compound, space group, system, theory, remark, result
RuAl (110) in contact with BeAl₂O₄ (101), -, -, ML-r2SCAN+rVV10 with HSE06 band edges, -, electron Schottky barrier 4.5 eV
Rb₃LaPu₂As₁₂S₁₅, C2/m, -, ML-r2SCAN+rVV10, -, estimated bandgap 0.9 eV
β-AlGaO3/β-In0.25Ga1.75O3 on β-Al0.75In0.25GaO3(010), -, -, an ML model of a dielectric-dependent hybrid+SOC, this method failed a lab check, ΔEc (second layer relative to the first layer) -1.3 eV
Fm-3m Xe(100) on Fm-3m PbSe(100), -, -, ML-r2SCAN+rVV10 with HSE06 band edges, -, ΔEv (film relative to the substrate) -3.7 eV
amorphous Ni64K36 oxide, -, -, ML-r2SCAN+rVV10, a learned potential made the glass, mass density ρm 4.2 g cm⁻³
R3̄m PtCoO₂ (011̄2)/Pnma GdScO₃ (110) contact, -, -, ML-r2SCAN+rVV10 with HSE06 band edges, this method failed a lab check; 4f levels left out, electron Schottky barrier 3.9 eV
TiIn₂Sn, Ima2, -, ML-DFT-r2SCAN, -, E_f -0.1 eV atom⁻¹
CsRb₂PaO₄ (010), C2/m, from the bulk band edges, ML-DFT-r2SCAN, -, IP 2.7 eV
Pt₂CuGa₃ (101̄1), P6₃/mmc, -, ML-DFT-r2SCAN, -, vacuum work function 4.5 eV
amorphous Hf43Sr40Ba17 oxide, -, -, ML-r2SCAN+rVV10, a learned potential made the glass, E 71 GPa
Cr₂PO₅F₁₁, P1, -, ML-r2SCAN+rVV10, -, shear modulus 10 GPa
CaH₂P₂O₇, C2/c, "Pd dopant on a Ca site, at the defect's most favorable μ limit", ML-r2SCAN with HSE06 band edges, further charges may be stable, ΔHf (EF = E_VBM + Eg/2) 0.7 eV
SrMnCoN₂, I4̄m2, -, ML-DFT-HSE06, -, estimated bandgap 0.3 eV
Al₃Ga₂Cu₂Te₁₀Au₃, Ibam, -, ML-DFT-HSE06, -, estimated bandgap 1.2 eV
MnAgO₄, I4₁md, -, ML-DFT-r2SCAN, -, E_f -0.9 eV atom⁻¹
Ni₁₆BiSbAs₁₄, F4̄3m, -, ML-DFT-r2SCAN, -, shear modulus 39 GPa
Ti₁₂Al₁₁V₃Pt₆, Fmm2, -, ML-DFT-r2SCAN, -, bulk elastic modulus 148 GPa
AsF₃, Pbam, -, ML-DFT-r2SCAN, without LO-TO splitting, highest optical phonon frequency at Γ 671 1/cm
ordered In₁.₅Al₀.₅F₃, Immm, -, ML-DFT-r2SCAN, -, shear modulus 9 GPa
Ca0.5Pb0.5HfO3/AgTaO3 on CaHfO3(001), -, -, an ML model of a dielectric-dependent hybrid+SOC, this method failed a lab check, ΔEv (first layer relative to the second layer) 0.5 eV
LuFeO₃, Pnma, -, ML-DFT-r2SCAN, -, low-frequency dielectric constant 26
F4̄3m ZnTe (111)B on a P3₁21 B₂O₃ (011̄1) substrate, -, -, ML-r2SCAN+rVV10 with HSE06 band edges, -, ΔEv (film relative to the substrate) 4.9 eV
melt-quenched amorphous Si₀.₆₄La₀.₃₆O₁.₆₆₁N₀.₁₀₆, -, -, an ML model of a learned potential, -, ρ_mass 3.9 g cm⁻³
LaW₆S₈, R3̄, -, ML-DFT-r2SCAN, -, shear modulus 53 GPa